Calculated results with some random noise added

bixbyite In2O3 in Ia-3, C on O's site next to Mo on In's site
functional: approximate HSE06
remark: a level of C_O–Mo_In may be missing
(+3/+1) CTL below the CBM: 0.6 eV

4H-carborundum, complex formed by boron at the silicon position and magnesium at the silicon position
functional: approximate HSE06
remark: B_Si–Mg_Si can rearrange into a lower defect
(−1/−2) CTL above the VBM: 0.96 eV

polar orthorhombic hafnium(IV) oxide in Pca21, complex formed by carbon at the oxygen position and nitrogen at the oxygen position
functional: approximate HSE06
pair binding energy (positive if bound) for C_O^{0} + N_O^{-1} -> (C_O-N_O)^{-1}: 0.83 eV

wurtzite AlN in P63mc, Y on Al's site next to a vacancy of N
functional: approximate HSE06
pair binding energy (positive if bound) for Y_Al^{0} + V_N^{+3} -> (Y_Al-V_N)^{+3}: 0.82 eV

m-zirconium(IV) oxide, complex formed by fluorine at the oxygen position and silicon at the zirconium position
functional: approximate HSE06
pair binding energy (positive if bound) for Fermi level in the middle of the gap: 0.22 eV

wurtzite gallium mononitride in P63mc, complex formed by carbon at the gallium position and a hydrogen interstitial defect
functional: approximate HSE06
pair binding energy (positive if bound) for Fermi level at the valence band maximum: 1.27 eV

diamond-cubic germanium, complex formed by a substitutional carbon impurity and a substitutional carbon impurity
functional: approximate HSE06
(−1/−2) CTL above the VBM: 0.69 eV

theta-aluminum(III) oxide, complex formed by hafnium at the aluminum position and hafnium at the aluminum position
functional: approximate HSE06
remark: the host may rearrange around Hf_Al–Hf_Al(-1)
(0/−1) CTL above the VBM: 5.88 eV

zincblende gallium monoarsenide in F-43m, ruthenium interstitial migration, q = 0, unpaired electrons: 2
functional: approximate HSE06
remark: The search reached its limit of time before it had tried every likely hop, so a lower path is likelier than usual
3D migration energy barrier Em: 0.63 eV

hafnium zirconate in Pc, complex formed by nitrogen at the oxygen position and yttrium at the hafnium position, compositionally ordered alloy
functional: approximate HSE06
pair binding energy (positive if bound) for N_O^{+4} + Y_Hf^{-1} -> (N_O-Y_Hf)^{+3}: 0.53 eV

indium gallium zinc oxide in P2/m, complex formed by antisite gallium on the zinc sublattice and antisite zinc on the gallium sublattice, compositionally ordered alloy
functional: approximate HSE06
(+1/0) CTL below the CBM: 2.56 eV